Predictions of a model fitted to DFT for known or invented materials (not first-principles results)

When Ca2BiAsO6 (P1) (at 300 K) is calculated with ML-r2SCAN, the percentage contribution of tunneling to thermal conductivity is 16.5.
When Os2CuLuO8 (P2/c, #13) (temperature: 300 K) is calculated with ML-r2SCAN, the percentage contribution of tunneling to thermal conductivity is 12.1.
We ran ML-r2SCAN on MoP2 (P-6m2) (at 300 K) and found that its percentage contribution of tunneling to thermal conductivity is 0.0.
We ran ML-r2SCAN+rVV10 on ZnSb2F12 (P-1) (at 300 K) and found that its percentage contribution of tunneling to thermal conductivity is 18.2.
When Be5Zn2CdTe6S2 (P3m1) (at 300 K) is calculated with ML-r2SCAN, the percentage contribution of tunneling to thermal conductivity is 0.8.
When Al2MgBa2P4 (C2/m, #12) (temperature: 300 K) is calculated with ML-r2SCAN, the percentage contribution of tunneling to thermal conductivity is 7.1.
When InGeO3 (P-31m, #162) (temperature: 300 K) is calculated with ML-r2SCAN, the percentage contribution of tunneling to thermal conductivity is 1.3.
We ran ML-r2SCAN on OsLi3O4 (P2/c, #13) (temperature: 300 K) and found that its percentage contribution of tunneling to thermal conductivity is 15.6.